# Properties predicted by machine learning for materials that may not exist (not calculations)

According to ML-r2SCAN, 70.8SiO2-17.7GeO2-4.2La2O3-7.3TiO2 glass (mol%) (remark: a learned potential made the glass) has a static dielectric constant of 5.7.
According to ML-r2SCAN, a neutral N vacancy in YHf2N3 (P-3m1) (N-rich) has a formation energy of 3.9 eV.
At the ML-r²SCAN+rVV10 level, Y (0001)/MoSSe monolayer (S side down) shows a unrelaxed work of separation of 2.5 J/m².
At the ML-r²SCAN with hybrid band edges level, the Pr0.6Sm0.4O1.7/GaN heterojunction (remark: a learned potential made the glass; this method failed a lab check; 4f levels left out) shows an electron barrier of 1.5 eV.
According to ML-r²SCAN+rVV10, double-layer NbTe2Br2 (remark: this method failed a lab check) has a work of separation of 0.24 J/m².
At the ML-r²SCAN+D3 level, Ta18Ga6Ge17Te59 glass (remark: a learned potential made the glass) shows a formation energy of -0.3 eV/atom.
According to ML-r2SCAN, the (11-20) surface of LaCd2Ga3 (P6/mmm) has a surface energy of 0.7 J/m2.
At the ML-r²SCAN, quasi-harmonic to first order level, Sc2TaMnC4 (P63/mmc) shows a mean linear thermal expansion at 300 K by r2SCAN of 7 10⁻⁶/K.
At the ML-r²SCAN+rVV10 with HSE06 band edges level, Ti-terminated orthorhombic perovskite-structured CaTiO3 (010) with a Cu (001) overlayer shows an electron barrier of 0.4 eV.
According to ML-r²SCAN with hybrid band edges, the Sm2Th2O7/Ge7Sn heterojunction (remark: a learned potential made the glass; this method failed a lab check; 4f levels left out) has an electron barrier of 3.1 eV.
At the ML-r2SCAN level, F8Li6Mg (C2/c, #15) shows an estimated band gap of 7.7 eV.
According to ML-r²SCAN+rVV10, O12ReSr2Zr4 (C2/c, #15) has an estimated band gap of 1.7 eV.
According to ML-r2SCAN, MgS6Sc5 (C2/m, #12) has a formation energy of -2.0 eV/atom.
According to ML-r²SCAN with HSE06 band edges, an oxygen self-interstitial in O7SZn8 (F-43m, #216) (remark: further charges may be stable) has a transition level above valence band (+1/0) of 0.7 eV.
According to ML-r2SCAN, the (101) surface plane of CaIrSc (Pnma, #62) has an adsorption energy of O by r2SCAN of -2.5 eV.
According to an ML model of the study of a defect (r²SCAN, against HSE06's band edges), hydrogen in an interstitial position in Ba2BiI (R-3m, #166) (remark: further charges may be stable) has a defect's formation energy in mid-gap, under the growth that favours it of 1.1 eV.
At the ML-r2SCAN level, a neutral bismuth vacancy defect in BiCNSeZr8 (C2/m, #12) (at the Bi-rich extreme) shows a formation energy of 3.1 eV.
At the ML-r2SCAN level, HfMo7 (P4/mmm, #123) shows a plasma frequency of 6.4 eV.
According to ML-r2SCAN, the (100) surface plane of FeHf4MgO10 (Amm2, #38) has an ionization energy of 3.7 eV.
According to ML-r²SCAN+rVV10 with HSE06 band edges, Gd on Zn's site in MgZnTe2 (P-4m2) (remark: further charges may be stable; 4f levels left out) has a transition level above valence band (+1/0) of 2.4 eV.
At the ML-r²SCAN+rVV10 level, LaSe4Tl2Y (P2_1, #4) shows an estimated band gap of 1.6 eV.
According to ML-r2SCAN, the (12-1) surface plane of Al6Pd4Ru4TiY3 (Pm, #6) has a work function of 4.1 eV.
According to ML-r²SCAN+rVV10 with HSE06 band edges, an oxygen-for-tellurium substitution in CdTe (cadmium telluride) (F-43m, #216) (at the allowed chemical potentials that minimize its formation energy) (remark: further charges may be stable) has a formation energy with Fermi level in mid gap of 1.4 eV.
At the ML-r²SCAN+rVV10 level, Ca5N2S2 (C2/m, #12) shows a bulk modulus of 62 GPa.